ML estimates.

With ML-r2SCAN+rVV10 with HSE06 band edges, we obtain for CoAl(110) on TiO2-ended SrTiO3(001) (cubic perovskite structure) an electron barrier height of 0.25 eV.
With ML-r2SCAN+rVV10 with HSE06 band edges, we obtain for the zircon-type ZrSiO₄(100)–Sb(0001) interface an electron barrier height of 2.04 eV.
With ML-r2SCAN+rVV10 with HSE06 band edges, we obtain for the wurtzite-type AlN(11−20)–Au(001) interface an electron barrier height of 3.32 eV.
Calculations on the TiO₂(001) (anatase type)–Ru(0001) interface with ML-r2SCAN+rVV10 with HSE06 band edges yield an electron barrier height of 0.42 eV.
Calculations on Ce(001) on MgWO4(−111) (wolframite structure) with ML-r2SCAN+rVV10 with HSE06 band edges yield an electron barrier height of 0.54 eV.
With ML-r2SCAN+rVV10 with HSE06 band edges, we obtain for the orthorhombic perovskite-type LaScO₃(010)–Au(001) interface an electron barrier height of 3.88 eV.
With ML-r2SCAN+rVV10 with HSE06 band edges, we obtain for the fluorite-type ThO₂(110)–Au(111) interface an electron barrier height of 4.31 eV.
Calculations on the fluorite-type CdF₂(111)–In(101) interface with ML-r2SCAN+rVV10 with HSE06 band edges yield an electron barrier height of 0.13 eV.
With ML-r2SCAN+rVV10 with HSE06 band edges, we obtain for the BN(110) (zinc blende type)–Pd(001) interface an electron barrier height of 3.19 eV.
Calculations on the orthorhombic perovskite-type LaScO₃(100)–Mg(0001) interface with ML-r2SCAN+rVV10 with HSE06 band edges yield an electron barrier height of 1.45 eV.
Calculations on the ilmenite-type MgTiO₃(0001)–Bi(0001) interface with ML-r2SCAN+rVV10 with HSE06 band edges yield an electron barrier height of 2.55 eV.
With ML-r2SCAN+rVV10 with HSE06 band edges, we obtain for the TiO₂(110) (brookite type)–Cu₃Au(111) interface an electron barrier height of 0.43 eV.
With ML-r2SCAN+rVV10 with HSE06 band edges, we obtain for the B-type pentoxide-type Ta₂O₅(100)–Zn(0001) interface an electron barrier height of 0.41 eV.
With ML-r2SCAN+rVV10 with HSE06 band edges, we obtain for the rock salt-type KBr(001)–Li(110) interface an electron barrier height of 0.90 eV.
Calculations on the scheelite-type CaMoO₄(112)–Cd(0001) interface with ML-r2SCAN+rVV10 with HSE06 band edges yield an electron barrier height of 0.54 eV.
Calculations on the ZrO₂(−111) (baddeleyite type)–La(111) interface with ML-r2SCAN+rVV10 with HSE06 band edges yield an electron barrier height of 0.84 eV.
Calculations on the spinel-type MgAl₂O₄(001)–Rh(111) interface with ML-r2SCAN+rVV10 with HSE06 band edges yield an electron barrier height of 3.63 eV.
Calculations on the rock salt-type CaO(110)–Ir(001) interface with ML-r2SCAN+rVV10 with HSE06 band edges yield an electron barrier height of 2.49 eV.
With ML-r2SCAN+rVV10 with HSE06 band edges, we obtain for the pseudobrookite-type Ta₃N₅(110)–CuPd(110) interface an electron barrier height of 0.62 eV.
Calculations on the Li-terminated γ-LiAlO2-type LiAlO₂(101)–Co(0001) interface with ML-r2SCAN+rVV10 with HSE06 band edges yield an electron barrier height of 2.64 eV.
Calculations on the Ti-terminated orthorhombic perovskite-type CaTiO₃(010)–W(110) interface with ML-r2SCAN+rVV10 with HSE06 band edges yield an electron barrier height of 0.34 eV.
Calculations on the orthorhombic perovskite-type YAlO₃(100)–Rh(111) interface with ML-r2SCAN+rVV10 with HSE06 band edges yield an electron barrier height of 3.70 eV.
With ML-r2SCAN+rVV10 with HSE06 band edges, we obtain for the orthorhombic perovskite-type LaGaO₃(120)–Bi(0001) interface an electron barrier height of 2.37 eV.
With ML-r2SCAN+rVV10 with HSE06 band edges, we obtain for the SiC(110) (zinc blende type)–Na(110) interface an electron barrier height of 0.48 eV.
With ML-r2SCAN+rVV10 with HSE06 band edges, we obtain for the BaO-terminated cubic perovskite-type BaSnO₃(001)–RuAl(110) interface an electron barrier height of -0.43 eV.
Calculations on the X2 oxyorthosilicate-type Y₂SiO₅(−111)–Os(0001) interface with ML-r2SCAN+rVV10 with HSE06 band edges yield an electron barrier height of 3.27 eV.
With ML-r2SCAN+rVV10 with HSE06 band edges, we obtain for the rock salt-type BaO(110)–NiAl(110) interface an electron barrier height of 0.31 eV.
Calculations on the antifluorite-type Na₂O(110)–Al₃Sc(111) interface with ML-r2SCAN+rVV10 with HSE06 band edges yield an electron barrier height of 0.12 eV.
With ML-r2SCAN+rVV10 with HSE06 band edges, we obtain for the zircon-type ZrSiO₄(100)–CuAu(101) interface an electron barrier height of 2.21 eV.
With ML-r2SCAN+rVV10 with HSE06 band edges, we obtain for Ca(111) on K-ended KMgF3(001) (cubic perovskite structure) an electron barrier height of 2.11 eV.
With ML-r2SCAN+rVV10 with HSE06 band edges, we obtain for CuPd(110) on BaF2(110) (fluorite structure) an electron barrier height of 4.18 eV.
Calculations on the andalusite-type Al₂SiO₅(101)–NiAl(110) interface with ML-r2SCAN+rVV10 with HSE06 band edges yield an electron barrier height of 2.74 eV.